Calculated results with some random noise added

{"compound": "θ-Al2O3", "system": "Mo hopping between interstitial positions, charge state +2, unpaired electrons: 2", "method": "approximate HSE", "migration energy (Em) parallel to [0 1 0] [eV]": 0.96}